Compound; Symmetry; Case; Functional; Unrelaxed formation energy [eV]
PtSn; Pnma; neutral Sn vacancy, Sn-rich; ML-r²SCAN; 2.35
Ag3 As1 O4; #164; neutral missing Ag atom, Ag-rich; ML-r²SCAN; 0.91